Surrogate-model predictions

crystal; theory; work of separation [J/m²]
Ta2B(001)/SrTl(100) junction; ML-estimated r2SCAN+rVV10; 2.55